tetragonal Cs4Mg3Be4Si6Sb2P12(112) surface in I-42m by ML-r2SCAN+rVV10 -> ionization energy 3.95 eV
orthorhombic Ba2In2Sn3Au6 in Amm2 by ML-r2SCAN -> energy of formation -0.50 eV/atom
monoclinic Sc<sub>5</sub>AgS<sub>8</sub> in #12, Ce dopant on an Ag site, under the most favorable growth conditions for the defect by ML-r2SCAN+rVV10 with HSE06 band edges (remark: further charges may be stable) -> formation energy with Fermi level in mid gap 1.19 eV
tetragonal Mo4O3 in P4/nmm by ML-r2SCAN, quasi-harmonic to first order -> mean linear thermal expansion at 300 K by r2SCAN 5.5 10⁻⁶/K
monoclinic C14H8ZnCo4S2 in C2/c by ML-r2SCAN+rVV10 -> hole mass 5.9 m_e
cubic Mg6GeO8 in Fm-3m, V_O migration, ion charge: -2, path: the easiest by ML-r2SCAN on a learned potential's paths -> migration barrier 2.00 eV
Nb3Sn/Si(111) interface by ML-r2SCAN -> interface energy 0.12 J/m²
CdSn3GeTe4Se in P3m1, Se vacancy, in the growth that favours it most by ML-r2SCAN with HSE06 band edges (remark: further charges may be stable) -> formation energy with Fermi level in mid gap 1.48 eV
rhombohedral CdAlPSe in R3m, B_P, Δμ at the growth limit of lowest defect ΔHf by ML-r2SCAN+rVV10 with HSE06 band edges (remark: further charges may be stable) -> formation energy with Fermi level in mid gap 2.68 eV
monoclinic BiMn2GaS6 in P2_1/m by ML-r2SCAN -> shear modulus 20.1 GPa
monoclinic BiTa3O9(001) surface in P2_1/m, from the bulk band edges by ML-HSE06 -> ionization energy 7.36 eV
Li7Mn3GeSbO10 in P312 by ML-r2SCAN+U -> hole mass 8.7 m_e
SrInScO4 in R3m, interstitial O by ML-DD-RSH-CAM (remark: further charges may be stable) -> transition level above valence band (+1/0) 1.74 eV
cubic Ti3Si in Pm-3n by ML-r2SCAN -> mean linear thermal expansion at 300 K 8.5 ppm/K
non-crystalline Mg-Ti-Al-O (cation ratio Mg:Ti:Al = 49:31:20) by ML-r2SCAN (remark: a learned potential made the glass) -> estimated gap with tail states 3.31 eV
rhombohedral Tl4NiGa2 in R-3m by ML-r2SCAN, quasi-harmonic to first order -> mean linear thermal expansion at 300 K by r2SCAN 26.1 10⁻⁶/K